- GeSeO: ML-estimated band gap ~ 2.73 eV
- Sr3Cd6Ag3As7: ML-estimated band gap ~ 0.77 eV